CuSi/HfO2 interface, with 7 O/nm² at the interface; ML-r2SCAN (remark: a learned potential made the glass; this method failed a lab check); eWF: 4.19 eV
La2ScCu2 (P4/mbm, #127); ML-r2SCAN; ΔEf: -0.09 eV/atom
amorphous Mo-W-Ta (41 at.% W and 9 at.% Ta, balance Mo); ML-r2SCAN (remark: a learned potential made the glass; the modulus is about 15% above a fully relaxed glass's); elastic modulus (E): 191 GPa
two-layer Ni2PdTe6; ML-r2SCAN+rVV10 (remark: this method failed a lab check); energy per unit area required to separate the layers: 0.618 J m-2
Cs2Sc2Mo2C11(001) (P-1, #2); ML-r2SCAN; E_vac − EF: 1.72 eV
KCuSi10O21 (P2/c, #13); ML-r2SCAN+rVV10; electron effective mass m*: 0.62 m_e
V3Pt/β-Ga2O3 (001); ML-r2SCAN; areal energy density of the interface: 0.44 J m-2
CuF2 (Pbcn); ML-HSE06; high-frequency dielectric constant ε∞: 2.56
Ca8Ga3SeN7 (P21, #4); ML-r2SCAN; total (electronic + ionic) dielectric constant: 16.1
CaPt2H3/AlN (000-1); ML-r2SCAN with HSE06 band edges (remark: this method failed a lab check); n-type Schottky barrier height: 2.58 eV
Ag2CdGeS4 (I-4), Cr on Ge's site, in the growth that favours it most; ML-r2SCAN with HSE06 band edges (remark: further charges may be stable); E_form (EF at midgap): 1.11 eV
CuPd(110) on In2O3(110) (bixbyite structure); ML-r2SCAN+rVV10 (remark: this method failed a lab check); reversible work per unit area to separate the interface into two free surfaces: 1.69 J m-2
Mo(110) on SnO2(101) (rutile structure); ML-r2SCAN+rVV10 with HSE06 band edges; n-type Schottky barrier height: -0.31 eV
Bi (0001)/1L BiOCl contact; ML-r2SCAN+rVV10 with HSE06 band edges (remark: this method failed a lab check); n-type Schottky barrier height: -0.16 eV
LiScMo2O8 (P-1, #2); ML-r2SCAN; high-frequency dielectric constant ε∞: 3.96
tetragonal HfO2 (100)/tetragonal Ta2B (001) junction; ML-r2SCAN+rVV10 (remark: this method failed a lab check); work per unit area to separate the interface into two free surfaces: 2.60 J m-2
TiSn2O5 (P41212, #92); ML-r2SCAN (remark: without LO-TO splitting); highest optical phonon frequency at Γ: 758 cm⁻¹
monoclinic HfZrO4 (001) [ferroelectric hafnia (100)]/tetragonal ZnGa2Se4 (100) heterostructure; ML-r2SCAN+rVV10 with HSE06 band edges; valence band lineup (film measured from the substrate): -2.35 eV
monoclinic TaAs2 (20-1)/rock-salt LiF (100) junction; ML-r2SCAN+rVV10 (remark: this method failed a lab check); work per unit area to separate the interface into two free surfaces: 0.30 J m-2
ScGaHfO5 (C2/c, #15); ML-r2SCAN; κL (avg., isotopically pure, 300 K, r2SCAN-BTE): 8.6 W/mK
CaMg3Ge2P4 (P1, #1), O replacing P; ML-DD-RSH-CAM (remark: further charges may be stable); transition level ε(+/0) measured from the VBM: 0.69 eV
Cu3VS4 (P-43m, #215), Br replacing S; ML-r2SCAN with HSE06 band edges (remark: further charges may be stable); transition level ε(+/0) measured from the VBM: 0.75 eV
LaBiO2(O2) (Cm, #8); ML-r2SCAN; r2SCAN-calculated ε_inf: 5.09
YAuGa6 (P4/mmm, #123); ML-r2SCAN; Drude plasma energy ħΩ_p: 4.59 eV